Estimates, from a fitted model

Columns: ML-estimated coefficient of linear thermal expansion [×10⁻⁶ K⁻¹]; ML-estimated bulk modulus [gigapascals]
Na0.94Hf0.7Ni0.3O2 | 13.2 122
Be0.88P0.12 | 10.9 113
BiCrSeO6 | 6.6 128
Ti0.8As0.2 | 10.5 123
MnHfC2 | 9.4 217
Ti3Si0.46Ge0.54C2 | 9.3 172
KRb3SeS | 30.3 17.5
Cu0.65Ga0.62Ge0.385S1.8Se0.2 | 9.1 69
KEu2GdW4O16 | 10.8 96
Hf3SiC2 | 7.7 197
MnZr4N6 | 8.4 216
Mn3AlLiN | 15.1 109
Al5AgS8 | 9.1 52
Al0.98Ga0.02P | 3.6 88
EuCrBi6Te3O22 | 8.9 87
monoclinic RbYTe2O8 (#15) | 10.7 83
Hf2TiC3 | 7.7 238
Rb2Ti6O13 | 9.5 125
Ti4AlSn3 | 11.6 111
CaCd(SiO3)2 | 8.5 108
TiW2O8 | -8.1 79
orthorhombic MgBaSiO4 (#62) | 11.5 85
MnGeO4 | 5.7 149
Y4S3O12 | 12.6 100